Estimated by a model fitted to DFT

1. 4H-SiC (P63mc), Cl on C's site next to interstitial Fe: estimated HSE binding energy (energy released on pairing) for neutral pair from neutral constituents 1.04 eV
2. low quartz (SiO₂), potassium interstitial next to a phosphorus-for-silicon substitution: ML-predicted HSE binding energy (energy released on pairing) for P_{Si}• + Kᵢ• → (P_{Si}–Kᵢ)•• -1.16 eV
3. baddeleyite-type HfO₂, nickel interstitial next to the lithium interstitial: ML-estimated HSE binding energy (energy released on pairing) for Liᵢ× + Niᵢ′ → (Liᵢ–Niᵢ)′ 0.74 eV
4. alpha-Al₂O₃, aluminum monovacancy next to a lithium-for-aluminum substitution: ML-estimated HSE binding energy (energy released on pairing) for Li_{Al}× + V_{Al}• → (Li_{Al}–V_{Al})• 1.42 eV